Estimated by a model fitted to DFT

With surrogate HSE, we obtain for a substitutional Pt impurity at the C site neighboring a substitutional S impurity at the C site in 4H-silicon carbide a pairing energy ((Pt<sub>C</sub>–S<sub>C</sub>)<sup>•••</sup> from Pt<sub>C</sub><sup>•</sup> + S<sub>C</sub><sup>••</sup>, energy released on pairing) of -0.53 eV.